Rough figures, taken from calculations and perturbed at random

aluminum nitride, diffusion of interstitial Au, q=+1 by approximate HSE06 hybrid DFT → migration barrier in the (0 0 1) plane 1.15 eV
monoclinic ZrO2 in P21/c, Ga on Zr's site next to Ga on Zr's site by approximate HSE06 hybrid DFT → E(0/-2) - E_VBM 1.73 eV
cubic boron nitride, vacant B site by approximate HSE06 hybrid DFT → E(+1/0) - E_VBM 0.77 eV
silicon, substitutional Ga atom neighboring a substitutional Ga atom by approximate HSE06 hybrid DFT → E(-1/-2) - E_VBM 0.98 eV
α-Al2O3 in R-3c, Y on Al's site next to Zr on Al's site by approximate HSE06 hybrid DFT → pair binding energy (positive means attraction) for neutral defects 0.42 eV
3C-SiC in F-43m, vacancy of C next to interstitial H by approximate HSE06 hybrid DFT → pair binding energy (positive means attraction) for E_F = E_v + E_g/2 1.32 eV
HfZrO4 in Pc, Ta on Hf's site, an ordered alloy by approximate HSE06 hybrid DFT (remark: some electrons of Ta_Hf(-3) may be the host's own) → E(-1/-3) - E_VBM 5.08 eV
monoclinic hafnium oxide, substitutional Lu impurity at the Hf site neighboring a substitutional Sr impurity at the Hf site by approximate HSE06 hybrid DFT (remark: the host may rearrange around Lu_Hf–Sr_Hf(-1)) → E(-1/-3) - E_VBM 1.66 eV
gallium nitride, substitutional Cd impurity at the Ga site neighboring a substitutional Si impurity at the Ga site by approximate HSE06 hybrid DFT → pair binding energy (positive means attraction) for neutral defects 3.44 eV
cubic yttrium oxide, substitutional Al impurity at the Y site neighboring a substitutional F impurity at the O site by approximate HSE06 hybrid DFT → E(0/-1) - E_VBM 5.49 eV
β-Ga2O3 in C2/m, Be on Ga's site next to interstitial Li by approximate HSE06 hybrid DFT → E(+1/0) - E_VBM 0.48 eV
magnesium oxide, substitutional F impurity at the O site neighboring a substitutional N impurity at the O site by approximate HSE06 hybrid DFT → pair binding energy (positive means attraction) for F_O^{•} + N_O′ → (F_O-N_O)^{×} 0.5 eV
germanium, Ga-vacancy complex by approximate HSE06 hybrid DFT → pair binding energy (positive means attraction) for Ga_Ge′ + Va_Ge′′ → (Ga_Ge-Va_Ge)′′′ -0.38 eV
β-silicon nitride, substitutional B impurity at the Si site neighboring a substitutional C impurity at the Si site by approximate HSE06 hybrid DFT (remark: some electrons of B_Si–C_Si(-4) may be the host's own; B_Si–C_Si(-4) may not be converged) → E(-3/-4) - E_VBM 5.1 eV
rutile tin dioxide in #136, substitutional Al impurity at the Sn site neighboring a substitutional Sb impurity at the Sn site by approximate HSE06 hybrid DFT → pair binding energy (positive means attraction) for neutral defects 2.71 eV
wurtzite ZnO in P63mc, Si on Zn's site next to Si on Zn's site by approximate HSE06 hybrid DFT (remark: Si_Zn–Si_Zn(+4) may not be converged; at or just beyond a band edge in HSE06) → E(+4/+2) - E_VBM 2.22 eV
sinoite (disilicon dinitride oxide), vacant Si site neighboring a H interstitial by approximate HSE06 hybrid DFT (remark: v_Si–H_i(-3) may not be converged) → E(-2/-3) - E_VBM 3.5 eV
α-quartz silica in #154, substitutional C impurity at the O site neighboring a substitutional C impurity at the Si site by approximate HSE06 hybrid DFT → pair binding energy (positive means attraction) for C_O^{×} + C_Si^{×} → (C_O-C_Si)^{×} 2.27 eV
bixbyite scandium oxide, substitutional Mg impurity at the Sc site neighboring a substitutional Zr impurity at the Sc site by approximate HSE06 hybrid DFT → pair binding energy (positive means attraction) for Mg_Sc^{×} + Zr_Sc^{•} → (Mg_Sc-Zr_Sc)^{•} 0.44 eV
bixbyite In2O3 in Ia-3, S on O's site by approximate HSE06 hybrid DFT (remark: the host may rearrange around S_O(+4); S_O(+4) may not be converged) → E(+4/+2) - E_VBM 1.13 eV